Output of a DFT surrogate for real and hypothetical materials:

[ML-G0W0 with spin-orbit coupling] Rb2ScPuSe4 [P2/m]: predicted bandgap energy = 1.97 eV